Surrogate-model predictions for known or invented materials.

At the ML-r2SCAN level, Au₁₀Pt₄Pd₂Cu₅Ba (R3m) shows a Fermi-level DOS including spin-orbit effects of 0.35 per eV per atom.
According to ML-r2SCAN+rVV10, C10H14O2 (P21) has a net spin moment of 0.00 μ_B/atom.
At the ML-r2SCAN level, In₃BC₃ (P6₃/mmc) shows a predicted band gap volume deformation potential of -2.1 eV.
According to ML-r2SCAN shifted to the HSE06 gap, Zr₂TiO₆ (P4₂/mnm) has a refractive index for 589 nm light polarised normal to the c axis of 2.2.
According to ML-r2SCAN, Mo₆TaHf (P-3m1) has an opaque-surface solar absorptance α_sol of 33 %.
According to ML-r2SCAN, Pt₂Pd₆Nb (C2/m) has a C44 of 101 GPa.
According to ML-r2SCAN, MgSc₂Co₂ (I4/mmm) has a reflectivity (650 nm) of 51 %.
According to ML-r2SCAN+rVV10 shifted to the HSE06 gap, RuAgCs₂Cl₆ (Fm-3m) has a reciprocal dispersive power of 11.
At the ML-r2SCAN+rVV10 level, K(110) bonded to WB(112) (α-MoB type) (remark: this method failed a lab check) shows a work of adhesion (lesser of the work of separation and twice the metal surface energy) of 0.26 J/m^2.
According to ML-r2SCAN, Ni₂Cu₃Zn₃Al₂ (R-3) has a K/μ of 2.8.
At the ML-r2SCAN level, SnHf₂C (R3m) shows a C12 of 75 GPa.
At the ML-r2SCAN level, Ni₁₂Fe₄B (Im-3m) shows a reflection dip wavelength λ_dip of 563 nm.
According to ML-r2SCAN+U, CoI₄O₁₂ (P2₁) has a high-frequency edge of the phonon DOS of 852 cm^-1.
According to ML-r2SCAN+rVV10 shifted to the HSE06 gap, C₅H₅NO₃SZn (P2₁/c) has a reciprocal dispersive power of 24.
At the ML-r2SCAN level, LaScPd2Si2 (C2221) shows a lowest bare plasma energy over all polarisations of 2.6 eV.
At the ML-r2SCAN+rVV10 level, Na2SnBi3 (Pmn21) shows a C13 of 21 GPa.